Values estimated by a neural network for real and hypothetical materials (not simulated directly)

Calculations on Fm-3m K2S(110) on Pnma NiGe(001), fit 3 with ML-r2SCAN+rVV10 (remark: this method failed a lab check) yield a W_sep of 0.92 J/m2.

Calculations on K2Mn(NO2)3Cl3 (space group P21/m, No. 11) with ML-r2SCAN yield an effective hole mass of 15.1 m_0.

With an ML model of a learned potential, we obtain for a-Si27Te22Se51 a mass density of 3.60 g cm⁻³.

Calculations on DyVB4 (space group Pbam, No. 55) with ML-PBEsol yield a room-temperature resistivity of 40.7 μΩ cm.